Approximate values: calculated results with some random noise added.

With exchange and correlation described by approximate r2SCAN (VASP, relaxed), the E_seg relative to the bulk for the amorphous Ti0.33(Si,Ge)0.67 contact to Si0.5Ge0.5 with Ge replaced by Al at film site 6 (neighbouring atoms 3 Ti, 1 Ge and 2 Si, sample 3) is about -0.77 eV.
For the indium dopant replacing silicon at site 1 of atomic plane 2 (coordinated by 4 Si) at the interface between silicon and amorphous Ti0.33Si0.67, sample 2, the E_seg relative to the bulk expected from approximate r2SCAN (VASP, relaxed, spin orbit: False) is -0.48 eV.
Approximate HSE06 + spin-orbit coupling E_seg relative to the bulk for the boron dopant replacing silicon at site 2 of atomic plane 4 (coordinated by 4 Si) at the interface between silicon and amorphous Hf0.50Si0.50, sample 1: -0.7 eV.
The table lists the approximate r2SCAN (VASP, relaxed) E_seg relative to the bulk for the amorphous Ti0.50(Si,Ge)0.50 contact to Si0.5Ge0.5 with Ge replaced by S at film site 1 (neighbouring atoms 1 Ti, 3 Ge and 1 Si, sample 1) as about -1.55 eV.
When Sb for Si in plane 2 (site 1, with 4 Si as neighbours) at a contact of amorphous Ti0.50Si0.50 on Si, sample 1 is treated with approximate HSE06 + spin-orbit coupling, the E_seg relative to the bulk is -0.9 eV.
Approximate r2SCAN (VASP, relaxed, spin orbit: False) | the Si/amorphous Hf0.50Si0.50 interface (sample 4) with In in place of Si at site 3 of layer 2 (neighboring atoms: 1 Hf and 4 Si) | E_seg relative to the bulk | -1.1 eV
We report the approximate HSE06 + spin-orbit coupling E_seg relative to the bulk for the phosphorus dopant replacing silicon at site 4 of atomic plane 3 (coordinated by 4 Si) at the interface between silicon and amorphous Ti0.50Si0.50, sample 14 as about -1.2 eV.
Going by approximate HSE06 (Ansatz, unrelaxed), the E_seg relative to the bulk for the Si0.5Ge0.5/amorphous Ti0.50(Si,Ge)0.50 interface (sample 13) with Se in place of Si at site 2 of layer 3 (neighboring atoms: 1 Ge and 3 Si) should be -0.90 eV.
Estimated E_seg relative to the bulk for Sb for Si in plane 2 (site 7, with 2 Ti and 4 Si as neighbours) at a contact of amorphous Ti0.50Si0.50 on Si, wide sample 1 (approximate HSE06 + spin-orbit coupling): about -0.43 eV.
According to approximate HSE06 + spin-orbit coupling, the E_seg relative to the bulk for wide sample 3 of the a-Ti0.50(Si,Ge)0.50/Si0.5Ge0.5 contact stack with C in place of Ge in the film (site 3, coordination shell of 4 Ti and 3 Si) equals about -0.71 eV.
Using approximate HSE06 + spin-orbit coupling, we find that the E_seg relative to the bulk for C in a void on the film side of the a-Ti0.50(Si,Ge)0.50/Si0.5Ge0.5 interface (sample 4, site 3, coordinated to 1 Ti and 2 Ge) is about -1.3 eV.
